Estimates for ideal, clean interfaces

At the ML-r2SCAN+rVV10 level, Sr2TiO4 (001) [I4/mmm]/InN (10-10) [P63mc] shows an ideal work of separation of 1.1 J m-2.
According to ML-r2SCAN+rVV10, InSe (0001) [P63/mmc]/RbDyO2 (0001) [R-3m] has an ideal work of separation of 0.3 J m-2.
At the ML-r2SCAN+rVV10 level, Zr5Si3 (10-11) [P63/mcm]/SnSe (100) [Pnma] (remark: this method failed a lab check: work of separation) shows an ideal work of separation of 1.9 J m-2.
At the ML-r2SCAN+rVV10 level, B13C2 (0001) [R-3m]/MgB9N (0001) [R-3m] (remark: this method failed a lab check: work of separation) shows an ideal work of separation of 4.5 J m-2.
At the ML-r2SCAN+rVV10 level, MgO2H2 (0001) [P-3m1]/NaF (100) [Fm-3m] shows an ideal work of separation of 0.4 J m-2.
At the ML-r2SCAN+rVV10 level, HfTe3 (001) [P21/m]/MgMoN2 (0001) [P63/mmc] (remark: this method failed a lab check: work of separation) shows an ideal work of separation of 1.4 J m-2.
According to ML-r2SCAN+rVV10, PbTiO3 (100) [P4mm]/HgF2 (110) [Fm-3m] has an ideal work of separation of 1.6 J m-2.
According to ML-r2SCAN+rVV10, Sc2C (01-11) [P-3m1]/PrMg2 (110) [Fd-3m] has an ideal work of separation of 1.8 J m-2.
At the ML-r2SCAN+rVV10 level, NiSi3P4 (100) [I-42m]/RbI (100) [Fm-3m] shows an ideal work of separation of 0.3 J m-2.
At the ML-r2SCAN+rVV10 level, CuPd(110) on KMgF3(110) (cubic perovskite structure) (remark: this method failed a lab check: a work of adhesion's change between two substrates) shows an ideal work of separation of 0.5 J m-2.
According to ML-r2SCAN+rVV10, Zn (0001) bonded to SiC (110) (zinc blende structure) (remark: this method failed its lab check) has an ideal work of separation of 1.9 J m-2.
According to ML-r2SCAN+rVV10, LaRu2 (111) [Fd-3m]/CaSnO3 (01-12) [R-3] (remark: this method failed a lab check: work of separation) has an ideal work of separation of 1.9 J m-2.